# Neural-network predictions for known or invented materials (not first-principles results)

[ML-DFT-r2SCAN] CdCeCuS4 (Imma): estimated electronic band gap = 0.28 eV